Rough figures, taken from calculations and perturbed at random.

In this work, the site-energy difference ΔE (In0.5Ga0.5P interior − GaAs interior) for N in place of As or P at the interface of In0.5Ga0.5P on GaAs(001) (1.56×10¹⁴ per cm²) at the approximate r2SCAN level is about -0.3 eV.
The approximate r2SCAN (VASP, relaxed) number for the impurity segregation energy from the bulk of Ga in a void of the film (site 2, with 1 Ti and 5 Si as neighbours) at a contact of amorphous Ti0.50Si0.50 on Si, sample 4 is about -0.10 eV.
Method: approximate HSE06; property: binding energy of the complex (neutral defects, energy cost of separating the pair); structure: the complex formed by a boron-on-carbon substitution and fluorine at an interstitial site in 4H-carborundum; value: 2.93 eV.
Note on Pnma Ca3SiO(100) on Pnma PbCl2(100): work of separation with approximate r2SCAN+rVV10 is about 1.19 J m⁻².
For rhombohedral GeTe(11-20) on InF3(10-14), the valence-band offset (GeTe minus InF3) at the approximate r2SCAN+rVV10 with HSE06 band edges level of theory is about 5.52 eV.
Result for germanium hopping between interstitial positions in α-quartz silicon(IV) oxide (q = 0) (remark: r2SCAN's barrier changed by +0.38 eV from the smaller supercell to the larger, so it may not be converged in the cell's size; The lowest form's or the saddle's largest moves, in the smaller cell and then in HSE06, add up to over 0.8 Å, so HSE06's value is less sure), approximate r2SCAN level, upper bound on the 3D migration barrier: about 1.4 eV.
Using approximate HSE06, we find that the migration barrier in all three dimensions for aluminum hopping between interstitial positions in zinc-blende boron monoarsenide (q = +3) is 2.28 eV.
